Sr3WO6 in No. 14, (1 0 -1) surface, from the bulk band edges by ML-HSE06 → ionization energy 6.7 eV
Al2S3 in No. 9, (0 1 0) surface, from the bulk band edges by ML-r²SCAN → ionization energy 6.4 eV
SrGe(PO4)2 in No. 14, (1 0 0) surface, from the bulk band edges by ML-r²SCAN → ionization energy 7.7 eV
LaMoN3 in No. 15, (1 0 0) surface, from the bulk band edges by ML-HSE06 → ionization energy 5.8 eV
Y2Mg2O5 in No. 62, (0 0 1) surface, from the bulk band edges by ML-r²SCAN → ionization energy 5.5 eV
Ca2O3 in No. 130, (1 1 1) surface, from the bulk band edges by ML-HSE06 → ionization energy 4.8 eV
LiReO4 in No. 63, (0 1 1) surface, from the bulk band edges by ML-HSE06 → ionization energy 9.5 eV
Mn2InY3Se8 in No. 166, (10-10) surface, from the bulk band edges by ML-r²SCAN → ionization energy 5.8 eV
CrSbS4 in C2/m, (100) surface, from the bulk band edges by ML-HSE06 → ionization energy 6.8 eV
NaInTe2 in No. 122, (1 0 2) surface, from the bulk band edges by ML-r2SCAN+rVV10 → ionization energy 5.5 eV
Cs2KAuO2 in P42/mnm, (101) surface, from the bulk band edges by ML-HSE06 → ionization energy 2.6 eV
BaAc2In2O7 in No. 136, (1 0 1) surface, from the bulk band edges by ML-r²SCAN → ionization energy 4.4 eV